# ML-estimated shear modulus of Nd0.94Ce0.06: 17.8 GPa
# ML-estimated shear modulus of TiTe$_{1.9}$S$_{0.1}$: 21.1 GPa